Neural-network predictions for materials that may not exist (not simulated directly):

With ML-r2SCAN meta-GGA, we obtain for Nb2V3Zn in R-3m an elastic constant C13 of 137 GPa. Calculations on Dy on the Ba site in Ba2YC2O6F3 in Pbcn, No. 60 (in the growth regime where the defect forms most readily) with ML-r2SCAN with HSE06 band edges (remark: further charges may be stable) yield a defect formation energy at the valence band maximum (q = 0) of 3.24 eV. Calculations on RbSiS3 in P-1, No. 2 with ML-r2SCAN+rVV10 yield a largest phonon DOS gap of 77 cm^-1. With ML-r2SCAN meta-GGA, we obtain for ordered In0.5Ga1.5S3 in Cm, No. 8 an average energy of the polar longitudinal-optic modes of 25.7 meV. Calculations on Ga3Cr2Mg3 in P-62m, No. 189 with ML-r2SCAN meta-GGA yield an elastic constant C12 of 37 GPa. Calculations on Y2HfSc4Sb5Pd2 in P6_3/mmc, No. 194 with ML-r2SCAN meta-GGA yield an estimated E_gap with SO coupling of 0.00 eV. Calculations on TlAl(GeO3)2 in R-3 with ML-r2SCAN shifted to the HSE06 gap yield a birefringence at 589 nm of 0.0247. With ML-r2SCAN meta-GGA, we obtain for CuBaTe2O7 in Ama2, No. 40 a Debye temperature from the mean lattice vibrational frequency of 660 K. With ML-r2SCAN+SOC, we obtain for Ca3Mg2Tl12Tc12Br34 in P3m1 a CB spin-splitting coefficient α of 0.0767 eV Å. Calculations on Sn4PtRh3Ba2 in P-4m2, No. 115 with ML-r2SCAN meta-GGA yield a hyperbolic bandwidth of 0.000 eV. With ML-HSE06 hybrid DFT, we obtain for Sn14H14CdN6O3F2 in C2/c an estimated smallest valence-to-conduction band separation at the same k-point of 2.33 eV. With ML-r2SCAN meta-GGA, we obtain for NaCr3Si4Ir2Rh9 in P3m1, No. 156 an elastic constant C11 of 369 GPa. Calculations on the (100) surface of C2H6Cs3O8V in P-1 with ML-r2SCAN+rVV10 yield an average surface stress (f_xx + f_yy)/2 (positive in tension) of 0.14 N/m. Calculations on SnBa2Te3 in Immm, No. 71 (calculated at 300 K) with ML-r2SCAN+rVV10 yield a phonon frequency below which 50% of the heat is carried of 42.5 cm^-1. With ML-r2SCAN meta-GGA, we obtain for SrY5TeAu3 in P4/mmm, No. 123 an imaginary part of the interband dielectric function at 1.5 eV of 14.4. With ML-r2SCAN meta-GGA, we obtain for Ga4Pd7Ca3 in C2/m, No. 12 a lightness (L*) of 80.1. With ML-r2SCAN meta-GGA, we obtain for Ni2YSc in Amm2, No. 38 an imaginary part of the interband dielectric function at 1.5 eV of 24.6. With ML-r2SCAN+U, we obtain for V2Pb3O12 in C2/c, No. 15 a mean-field critical temperature of 31 K. Calculations on Ga5Ni3Zr2 in P2_1/m, No. 11 with ML-r2SCAN meta-GGA yield a wavelength of the dip in R(λ) of 470 nm. With ML-r2SCAN+U+rVV10, we obtain for ZnYTlCl6 in C2, No. 5 an electron DOS effective mass of 2.49 m₀. With ML-r2SCAN meta-GGA, we obtain for La6Si5Ag5Sn2 in P2_1/m, No. 11 a reflectance at a wavelength of 650 nm of 49.0 %. Calculations on Nb2MnO6 in P4_2/mnm, No. 136 with ML-r2SCAN+U yield an estimated change in band gap per unit volumetric strain of 4.84 eV. Calculations on Ca2O3 in R-3c, No. 167 with ML-r2SCAN meta-GGA yield a conduction-band effective mass along c of 2.69 m₀. With ML-r2SCAN meta-GGA, we obtain for In3CuAu12 in P4/mmm, No. 123 an imaginary part of the interband dielectric function at 0.5 eV of 69.